1. La2YPt9 (R-3m): ML-r2SCAN states at Fermi level 0.75 per eV per atom